Fe4Cr3ZnTi10Sb9 (I422, no. 97) by ML-DFT (r2SCAN) → energy of formation -0.38 eV per atom